Estimated by a model fitted to DFT

1. cubic LaNi2(111) with a tetragonal zirconium silicon sulfide (001) overlayer: ML-r²SCAN+rVV10 work of separation W_sep 1.69 J m⁻²
2. Fm-3m YPo(100) on I41md NbP(101): ML-r²SCAN+rVV10 work of separation W_sep 2.46 J m⁻²
3. tetragonal copper zinc germanium selenide (001) with a cubic SrHg(100) overlayer: ML-r²SCAN+rVV10 (remark: this method failed a lab check: work of separation) work of separation W_sep 2.28 J m⁻²
4. F-43m ZnTe(110) on P63/mmc SrCuAs(10-10): ML-r²SCAN+rVV10 work of separation W_sep 0.55 J m⁻²
5. hexagonal nickel nitride (0001) with an orthorhombic chrome carbide (001) overlayer: ML-r²SCAN+rVV10 work of separation W_sep 4.71 J m⁻²
6. hafnium(0001) deposited on lithium tantalate (10−10): ML-r²SCAN+rVV10 (remark: this method failed a lab check: a work of adhesion's change between two substrates) work of separation W_sep 2.66 J m⁻²
7. Pm-3m Ba3SnO(110) on P63/mmc Ti(0001): ML-r²SCAN+rVV10 work of separation W_sep 1.42 J m⁻²
8. P-62m TaN(10-10) on P-3m1 Mg3Sb2(0001): ML-r²SCAN+rVV10 (remark: this method failed a lab check: work of separation) work of separation W_sep 2.54 J m⁻²